These calculated values have been blurred a little, so none is exact

According to approximate HSE, antisite silicon on the carbon sublattice complexed with substitutional vanadium on the silicon site in 4H-SiC [P6_3mc] has a binding energy (positive if they attract) (Si_C(+1) + vanadium_Si(+1) → Si_C–vanadium_Si(+2)) of 1.43 eV.